# Predictions of a model fitted to DFT for materials that may not exist (not calculations)

[ML-r2SCAN+rVV10 with HSE06 band edges] Fm-3m ScSe(100) on Pnma LaYO3(001) (remark: this method failed a lab check): electron barrier = 2.1 eV
[ML-r2SCAN+rVV10 with HSE06 band edges] HfTe2(0001) (P-3m1)/RhF3(01-12) (R-3c) interface (remark: this method failed a lab check): electron barrier = 1.1 eV